Crystal, Space group, System, Method, Remark, Result
HgTiO3, R3c, "O vacancy, in the growth that favours it most", ML-r²SCAN with HSE06 band edges, further charges may be stable, formation energy with Fermi level in mid gap 0.54 eV
Hf2MnCo5B2, "P4/mbm, #127", -, ML-DFT-r2SCAN, -, plasma frequency 2.52 eV
amorphous Ta64Mg20Al16 alloy, -, -, ML-DFT-r2SCAN, a learned potential made the glass, formation energy 0.15 eV/atom
interface of β-AlGaO3 with β-Al0.5In0.25Ga1.25O3 (substrate: β-Al0.75Ga1.25O3(001)), -, -, an ML model of a dielectric-dependent hybrid + SOC, this method failed a lab check, electron barrier from the first layer into the second -0.80 eV